Q: What does ML-r²SCAN+rVV10 give for amorphous Sc2O3–SiO2 (37 mol% Sc2O3, 63 mol% SiO2) (remark: a learned potential made the glass)?
A: The dens. is 3.1 g/cm3.

Task: estimate the ML-r²SCAN+U, with HSE06's ε∞ result for trigonal Ni3SnO5 [#162].
Answer: ε_s 10

Q: What does ML-r²SCAN give for cubic SmPdCo4 [#216]?
A: The B_0 is 141 GPa.

Task: estimate the ML-r²SCAN result for a (100) slab of orthorhombic BaSr2ThO5 [#71] (from the bulk band edges).
Answer: ionisation energy 3.8 eV

Q: What does ML-r²SCAN give for orthorhombic BaCaSi [#62] (temp. 300 K)?
A: The lattice contribution to thermal conductivity in the isotopically pure limit is 1.9 W/(m K).

Task: estimate the ML-RPBE result for a (110) slab of tetragonal Fe6H [#123].
Answer: RPBE ΔE_ads(*N) -1.1 eV

Q: What does ML-r²SCAN give for CrFe4Co10Ga5 [R-3m]?
A: The predicted E_gap is 0.0 eV.

Task: estimate the ML-r²SCAN with HSE06's shift result for amorphous Si63Hf19B12Zr6 oxide (remark: a learned potential made the glass; this method failed a lab check).
Answer: predicted optical band gap (Tauc) 6.1 eV

Task: estimate the ML-r²SCAN+rVV10 with HSE06 band edges result for N on Te's site in RbTe2 [Pm-3n] (remark: further charges may be stable).
Answer: (0/1-) level relative to the valence band maximum 0.6 eV

Q: What does ML-r²SCAN with HSE06 band edges give for Al on Sn's site in Ba4Sn3O10 [I4/mmm] (in the growth that favours it most) (remark: further charges may be stable)?
A: The defect formation energy at mid-gap is 1.2 eV.

Q: What does ML-r²SCAN give for orthorhombic ScRh5Ga7 [#44]?
A: The Drude plasma frequency is 3.2 eV.

Task: estimate the ML-r²SCAN result for YRuH6 [R-3m].
Answer: effective mass of electrons 1.0 mₑ